ML estimates for known or invented materials:

ML-r2SCAN+U run on Mo₃O₅ (P-3c1) finished: electron band mass = 4 m0
ML-r²SCAN run on F₃LiMg (R3c) finished: electron band mass = 0.6 m0
ML-r2SCAN+rVV10 run on Cl₆LaPd (P-31c) finished: electron band mass = 7 m0
ML-r²SCAN run on AuScSrTe₃ (P2₁) finished: electron band mass = 0.8 m0
ML-r2SCAN+U run on Ca₂GaMn₂O₇Y (Ima2) finished: electron band mass = 0.5 m0
ML-r²SCAN run on B₄CGeO₆ (F-43m) finished: electron band mass = 0.5 m0
ML-r²SCAN run on HfO₄₈Pb₁₆Ti₁₅ (Cmce) finished: electron band mass = 1.7 m0
ML-r2SCAN+rVV10 run on BaH₃Rb (Pnma) finished: electron band mass = 0.8 m0
ML-r²SCAN run on AlBBaO₄ (Pm) finished: electron band mass = 0.5 m0
ML-r2SCAN+rVV10 run on OSSr₂ (P4/nmm) finished: electron band mass = 0.5 m0
ML-r2SCAN+rVV10 run on Br₆CrTh (C2/m) finished: electron band mass = 4 m0
ML-r2SCAN+U run on Ca₂MnMoO₆ (C2/m) finished: electron band mass = 1.8 m0